Provenance: each value below was estimated by a machine-learned model emulating the named method, and none was calculated or measured. Some random noise has been added.

Estimated binding energy (separated minus paired, all defects neutral) for interstitial Na and one Ni atom in an interstitial position side by side in silicon (ML-HSE06): 1.3 eV.
When a pair of adjacent defects in silicon comprising a single Cl interstitial and the Pd-on-Si substitution is treated with ML-HSE06, the neutral-pair binding energy (positive when the pair is more stable than its separate neutral parts) is about 1.45 eV.
Modelling the nearest-neighbour configuration of a substitutional W atom and interstitial Co in Ge (remark: all defects neutral) with ML-HSE06, one finds that the pairwise binding energy is 1.7 eV.
The interfacial segregation energy (energy at the preferred interface site, taking the semiconductor interior as zero) that ML-r2SCAN assigns to the Mo3Ge/Ge(111) heterointerface hosting the Nb_i defect (remark: an idealized interface) is -2.9 eV.
Within the ML-HSE06 approximation, the neutral binding energy (referenced to the two isolated neutral defects, positive if pairing is favoured) for the nearest-neighbour configuration of the Ta-on-In substitution and the V_O defect in In2O3 (Ia-3) takes the value -1.3 eV.
The ML-r2SCAN prediction for the dopant segregation energy (positive if the dopant prefers the semiconductor interior to every interface site) of the VRh3/SiGe(001) interface with one Mg atom in place of a host Si atom (remark: an idealized interface) is -2.19 eV.
Question: For the Sn(100)-on-TaN(001) (rock salt structure) interface carrying Cl at 0.80 monolayer coverage (remark: not checked against measurements), what is the work of separation (relaxed, with the impurity staying on whichever surface gives the lower energy) in ML-r2SCAN? Answer: about 0.0 J/m².
[ML-HSE06] The neutral-pair binding energy (positive when the pair is more stable than its separate neutral parts) for the Li interstitial and substitutional Sr on the Ga site side by side in GaP (F-43m) is about 2.3 eV.
Checked the ML-HSE06 binding energy (energy released when two neutral defects form a neutral pair) for substitutional Zr as a nearest neighbour of the Ni interstitial in germanium and got 2.1 eV.
ML-HSE06 pair binding energy (energy of the isolated neutral defects minus that of the neutral pair) for a pair of adjacent defects in monolayer WS2 comprising a single Zn adatom and the Nb adatom: 1.7 eV.
With ML-r2SCAN, the separation energy per unit area (after relaxation, impurity kept on the side that minimizes the energy) for Cr(110) on VSi-ended A15-type V3Si(001) with a sheet density of 1.2e15 Si atoms per cm² between them (remark: not checked against measurements) is 2.8 J/m2.
Within the ML-HSE06 approximation, the neutral-pair binding energy for Ca at a site normally held by Si paired with interstitial Zr at nearest-neighbour distance in silicon takes the value 2.4 eV.
As for the nearest-neighbour pair of interstitial Ru and Zr at a site normally held by Ti in TiO2 (I41/amd), the pair binding energy (neutral charge states, negative if unbound) with ML-HSE06 comes out at about 0.28 eV.
The ML-HSE06 pair binding energy (neutral charge states, negative if unbound) for Br on the Ge sublattice with interstitial Cu as its nearest neighbour in SiGe, ordered as zinc blende (the real alloy is random) is 1.6 eV.
System: In on a host lattice site at the boundary between Si(001) and a film of Ca5Ge3 (remark: an idealized interface); functional: ML-r2SCAN; interface segregation energy (lowest-energy interface site minus semiconductor bulk site): -1.5 eV.
For the film-substrate work of separation (including relaxation, with the impurity remaining on the surface where it is more stable) for the Cd(0001)/β-YF3-type YF3(010) boundary decorated with an amount of H equivalent to 0.55 ML (remark: this method failed a lab check: a work of adhesion's change between two substrates), the ML-r2SCAN+rVV10 value is 0.2 J/m2.
The entry for an interstitial B atom with the Ga-on-Ge substitution as its nearest neighbour in SiGe, ordered as zinc blende (the real alloy is random) (remark: all defects neutral) records the ML-HSE06 defect-pair binding energy as 1.36 eV.
Estimated relaxed separation energy per unit area for the Re(0001)/Pb-ended tetragonal perovskite-type PbTiO3(100) boundary decorated with F at an areal density of 2.3 nm^-2 (remark: not checked against measurements) (ML-r2SCAN): about 0.5 J/m2.
